Estimates for ideal, clean interfaces

{"compound": "Ta2N(10-10) grown on LaPt2(111)", "method": "ML-estimated r2SCAN+rVV10", "ideal work of separation [J/m^2]": 3.54}
{"compound": "SrAgP(10-10) grown on LaN(100)", "method": "ML-estimated r2SCAN+rVV10", "ideal work of separation [J/m^2]": 0.88}
{"compound": "Hf3AlN(001) grown on ScRh3(100)", "method": "ML-estimated r2SCAN+rVV10", "ideal work of separation [J/m^2]": 5.58}
{"compound": "Fd-3m PrPt2(100) on P6222 TaGe2(10-11)", "method": "ML-estimated r2SCAN+rVV10", "ideal work of separation [J/m^2]": 3.07}
{"compound": "YP(100) grown on NdCd(110)", "method": "ML-estimated r2SCAN+rVV10", "ideal work of separation [J/m^2]": 1.39}
{"compound": "Bi2SiO5(110) grown on BiOI(001)", "method": "ML-estimated r2SCAN+rVV10", "ideal work of separation [J/m^2]": 0.23}
{"compound": "TiAl3(112) grown on Ni2In3(0001)", "method": "ML-estimated r2SCAN+rVV10", "ideal work of separation [J/m^2]": 2.05}
{"compound": "WSe2(0001) grown on ScAl3C3(10-12)", "method": "ML-estimated r2SCAN+rVV10", "ideal work of separation [J/m^2]": 0.7}
{"compound": "PdCu3(110) grown on ferroelectric orthorhombic ZrO2(100)", "method": "ML-estimated r2SCAN+rVV10", "remark": "this method failed a lab check: work of separation", "ideal work of separation [J/m^2]": 1.3}
{"compound": "Ba3SnO(110) grown on Nb2GaC(0001)", "method": "ML-estimated r2SCAN+rVV10", "ideal work of separation [J/m^2]": 1.58}
{"compound": "CaAg(010) grown on Ni3B(010)", "method": "ML-estimated r2SCAN+rVV10", "ideal work of separation [J/m^2]": 2.63}
{"compound": "Nb3Sn(111) grown on TiAl3(101)", "method": "ML-estimated r2SCAN+rVV10", "ideal work of separation [J/m^2]": 3.54}
{"compound": "Au(100) grown on GaSb(100)", "method": "ML-estimated r2SCAN+rVV10", "remark": "this method failed a lab check: work of separation", "ideal work of separation [J/m^2]": 1.62}
{"compound": "Ta2C(0001) grown on BP(111)B", "method": "ML-estimated r2SCAN+rVV10", "remark": "this method failed a lab check: work of separation", "ideal work of separation [J/m^2]": 3.86}
{"compound": "GeSb2Te4(0001) grown on Cu3AsS4(010)", "method": "ML-estimated r2SCAN+rVV10", "ideal work of separation [J/m^2]": 0.32}
{"compound": "TiB2(10-11) grown on WB2(0001)", "method": "ML-estimated r2SCAN+rVV10", "ideal work of separation [J/m^2]": 5.3}
{"compound": "Bi4Se3(0001) grown on TaC(100)", "method": "ML-estimated r2SCAN+rVV10", "ideal work of separation [J/m^2]": 0.78}
{"compound": "Pnma Ni3B(001) on Cmcm SrSn(010)", "method": "ML-estimated r2SCAN+rVV10", "ideal work of separation [J/m^2]": 2.14}
{"compound": "HfSiS(001) grown on TiSi2(001) [Cmcm]", "method": "ML-estimated r2SCAN+rVV10", "ideal work of separation [J/m^2]": 0.77}
{"compound": "Pd(001) on Sr2TiO4(001) (K2NiF4 structure)", "method": "ML-estimated r2SCAN+rVV10", "remark": "this method failed a lab check: a work of adhesion's change between two substrates", "ideal work of separation [J/m^2]": 1.2}
{"compound": "NiGe(001) grown on Ca(111)", "method": "ML-estimated r2SCAN+rVV10", "ideal work of separation [J/m^2]": 2.36}
{"compound": "Cu(001) on a BaSO4(100) substrate", "method": "ML-estimated r2SCAN+rVV10", "remark": "this method failed a lab check: a work of adhesion's change between two substrates", "ideal work of separation [J/m^2]": 0.59}
{"compound": "Fm-3m NiSi2(110) on Fm-3m YH2(111)", "method": "ML-estimated r2SCAN+rVV10", "ideal work of separation [J/m^2]": 1.85}
{"compound": "NiAl(110) grown on MoSi2(101)", "method": "ML-estimated r2SCAN+rVV10", "ideal work of separation [J/m^2]": 3.58}